# Neural-network predictions for real and hypothetical materials

We ran ML-DFT-r2SCAN on Cs3GdS3 [P21/c] and found that its mean polar LO phonon energy is 22 meV.
We ran ML-DFT-r2SCAN on NZP-type SrTi4P6O24 and found that its mean polar LO phonon energy is 75 meV.
We ran ML-DFT-r2SCAN on TiThO4 [I41/amd, no. 141] and found that its mean polar LO phonon energy is 69 meV.
When TiIn2Li2S6 [Cc, no. 9] is calculated with ML-DFT-r2SCAN, the mean polar LO phonon energy is 37 meV.
We ran ML-DFT-r2SCAN on Nb2BeO4 [P21, no. 4] and found that its mean polar LO phonon energy is 78 meV.
We ran ML-r2SCAN+rVV10 and r2SCAN on Sn2SSe [Pmc21, no. 26] and found that its mean polar LO phonon energy is 25 meV.
We ran ML-r2SCAN+rVV10 and r2SCAN on TlSbO3 [R-3] and found that its mean polar LO phonon energy is 40 meV.
We ran ML-DFT-r2SCAN on Ni2Tl3Y2PO11 [P-1, no. 2] and found that its mean polar LO phonon energy is 39 meV.
We ran ML-r2SCAN+rVV10 and r2SCAN on SnO [P4/nmm, no. 129] and found that its mean polar LO phonon energy is 53 meV.
We ran ML-DFT-r2SCAN on Al3In3C2SeO7 [P63/mmc] and found that its mean polar LO phonon energy is 48 meV.
When Sc3Gd5O12 [Fmm2, no. 42] is calculated with ML-r2SCAN+rVV10 and r2SCAN, the mean polar LO phonon energy is 69 meV.
When In2SiGeSe6 [Pmm2, no. 25] is calculated with ML-r2SCAN+rVV10 and r2SCAN, the mean polar LO phonon energy is 20 meV.
When Sc2AlYCaO7 [Cmm2, no. 35] is calculated with ML-DFT-r2SCAN, the mean polar LO phonon energy is 69 meV.
We ran ML-r2SCAN+rVV10 and r2SCAN on Mn4CdS5 [I4/m, no. 87] and found that its mean polar LO phonon energy is 36 meV.
We ran ML-DFT-r2SCAN on Mn3YRbHS3 [C2/m, no. 12] and found that its mean polar LO phonon energy is 30 meV.
When Ga7P10 [R32, no. 155] is calculated with ML-r2SCAN+rVV10 and r2SCAN, the mean polar LO phonon energy is 33 meV.
When Rb3Ca2UTe6 [C2/m] is calculated with ML-r2SCAN+rVV10 and r2SCAN, the mean polar LO phonon energy is 19 meV.
When Ge2TeSe [Pmc21, no. 26] is calculated with ML-r2SCAN+rVV10 and r2SCAN, the mean polar LO phonon energy is 18 meV.
When Dy3ICl2O3 [P21/c] is calculated with ML-DFT-r2SCAN, the mean polar LO phonon energy is 36 meV.
We ran ML-DFT-r2SCAN on Mo2HfO8 [C2/c, no. 15] and found that its mean polar LO phonon energy is 67 meV.
When AlHfO5B [Cc, no. 9] is calculated with ML-DFT-r2SCAN, the mean polar LO phonon energy is 79 meV.
When Bi2Lu4S3O6 [P21, no. 4] is calculated with ML-r2SCAN+rVV10 and r2SCAN, the mean polar LO phonon energy is 41 meV.
When LaSrO3 [R3, no. 146] is calculated with ML-DFT-r2SCAN, the mean polar LO phonon energy is 55 meV.
When InRuO3 [R-3, no. 148] is calculated with ML-r2SCAN+rVV10 and r2SCAN, the mean polar LO phonon energy is 57 meV.